# Predictions of a model fitted to DFT for known or invented materials

ML-r²SCAN run on TaTi₂Mo₂OsRu₂(110) (Imma, No. 74) finished: work function = 4.12 eV
ML-r²SCAN run on Al₃Fe(210) (Pm3̄n, No. 223) finished: work function = 4.28 eV